Neural-network predictions for known or invented materials

PdSe(100) contacted by HfN(100) | ML-r2SCAN+rVV10 with HSE06 band edges (remark: this method failed a lab check) | Schottky barrier to the conduction band 0.25 eV
amorphous Co65W35 | ML-r2SCAN (remark: a learned potential made the glass) | density 13.59 g/cm³
AlFeCo6 [P4/mmm] | ML-r2SCAN | formation energy -0.11 eV/atom
B2Os5ScTi2 [P4/mbm, #127] | ML-r2SCAN | predicted Eg 0.00 eV